Compound; Symmetry; Functional; Cohesive energy [eV/atom]
Zr3CuAg2O9; Pm-3m; ML-r²SCAN+rVV10; 5.84
Y3Ga9B2Ir2Pt2; Pmm2, #25; ML-r2SCAN; 4.96
Cu2MgPaSe4; P2/m, #10; ML-r²SCAN+rVV10; 4.44
palladium diantimonide; Pnnm, #58; ML-r2SCAN; 3.43
Sr3Am2Sb4; C2/c; ML-r2SCAN; 3.46
AuInTe; P3m1, #156; ML-r2SCAN; 2.95
Ac3Y2AsS6; Cmc21; ML-r²SCAN+rVV10; 5.85
MgCd5S6; P31m; ML-r²SCAN+rVV10; 3.18
YNiSi2; Cmcm, #63; ML-r2SCAN; 5.40
Sr6IrO8; Fm-3m, #225; ML-r2SCAN; 5.26
CaZnRu2W2O10; P2_1, #4; ML-r2SCAN; 5.76
Sr4BeAs2S2; I4/mmm; ML-r2SCAN; 4.17
In4Sn2O8(OH)F3; Pc, #7; ML-r2SCAN; 4.48
SrMgGe2S6; C2/c; ML-r2SCAN; 3.95
Ge5H3CuV5O2; C2/c, #15; ML-r²SCAN+rVV10; 4.51
Sr2ZnP3; Fddd, #70; ML-r2SCAN; 3.48